Estimates, from a fitted model

For each compound: ML-estimated room-temperature thermal conductivity [W m⁻¹ K⁻¹]; ML-estimated melting temperature [K]
Mg3MoO6, 4.57 1906
Ga2Ni, 73 1051
FeGa₂, 3.23 1054
K₂HfS₃O₁₂, 1.98 1069
Co₄GaAl₃, 67 1723
Cs₀.₇₅Ag₀.₂InTe₁.₈O₀.₂, 0.405 947
P21/c Na4.97Li0.03HfAs3, 1.37 1186
LaGaAs, 4.93 1562
SO, 4.33 289
Ba₃Ga₂As₄, 1.17 1456
NbNiSb, 7.7 1601
Pbam Ni₄BiAs₄, 17.2 1057
Pnma ErGeSe, 8.5 1723
Sr₀.₈Ca₃.₂Sb₂.₆, 2.04 1644
C₀.₀₅₁O₀.₉₄₉, 1.89 216
KGd(SeO₄)₂, 2.27 1070